Neural-network predictions for known or invented materials (not simulated directly).

1. Ba₂Pt₃ZnCu₄ (I4cm): ML-r²SCAN imaginary part of the dielectric constant due to interband transitions at 5 eV 5.0
2. HfTiMoGe (Cm): ML-r²SCAN imaginary part of the dielectric constant due to interband transitions at 5 eV 11
3. Sr₃Ag₂Ir₉ (I4̄m2): ML-r²SCAN imaginary part of the dielectric constant due to interband transitions at 5 eV 6.1
4. Mg5WAuS8 (C2/m): ML-r²SCAN imaginary part of the dielectric constant due to interband transitions at 5 eV 6.7
5. BaMgAgGa₂ (Imm2): ML-r²SCAN imaginary part of the dielectric constant due to interband transitions at 5 eV 4.3
6. Zn₉In₃Ni₂Pt (C2/m): ML-r²SCAN imaginary part of the dielectric constant due to interband transitions at 5 eV 5.1
7. SrCaCuAgS₄ (Imma): ML-r²SCAN imaginary part of the dielectric constant due to interband transitions at 5 eV 4.3
8. YCu4Ga8 (I4/mmm): ML-r²SCAN imaginary part of the dielectric constant due to interband transitions at 5 eV 6.6
9. Nd₂MgSn₂ (P4/mbm): ML-r²SCAN imaginary part of the dielectric constant due to interband transitions at 5 eV 8.1
10. Au₅Ga₇ (Pmm2): ML-r²SCAN imaginary part of the dielectric constant due to interband transitions at 5 eV 4.1
11. Pd6Ni2Ge (Fmmm): ML-r²SCAN imaginary part of the dielectric constant due to interband transitions at 5 eV 5.8
12. Y₂Ga₄Ir₂Pd₃Ru₂Au (R3̄m): ML-r²SCAN imaginary part of the dielectric constant due to interband transitions at 5 eV 7.3
13. V₃Cu₂Zn₉ (Immm): ML-r²SCAN imaginary part of the dielectric constant due to interband transitions at 5 eV 10
14. InLaZn₄ (Immm): ML-r²SCAN imaginary part of the dielectric constant due to interband transitions at 5 eV 6.6
15. TiScGe₄ (F4̄3m): ML-r²SCAN imaginary part of the dielectric constant due to interband transitions at 5 eV 12
16. Mg2Ir3P (P-1): ML-r²SCAN imaginary part of the dielectric constant due to interband transitions at 5 eV 7.7
17. Mg3IrAl9Si5 (C2): ML-r²SCAN imaginary part of the dielectric constant due to interband transitions at 5 eV 8.1
18. CeCuGa (P63/mmc): ML-r²SCAN imaginary part of the dielectric constant due to interband transitions at 5 eV 9
19. Zr₂AlIr₃Si₄ (P4̄m2): ML-r²SCAN imaginary part of the dielectric constant due to interband transitions at 5 eV 10
20. SmRu4Si4 (I41/acd): ML-r²SCAN imaginary part of the dielectric constant due to interband transitions at 5 eV 10
21. Ca2ZnIn3 (Cm): ML-r²SCAN imaginary part of the dielectric constant due to interband transitions at 5 eV 4.1
22. SnPdRhPt (I-4m2): ML-r²SCAN imaginary part of the dielectric constant due to interband transitions at 5 eV 6.8
23. GaBi4Pd3Rh6Au12 (Immm): ML-r²SCAN imaginary part of the dielectric constant due to interband transitions at 5 eV 6.8
24. Cr₆RuIr₅ (Immm): ML-r²SCAN imaginary part of the dielectric constant due to interband transitions at 5 eV 9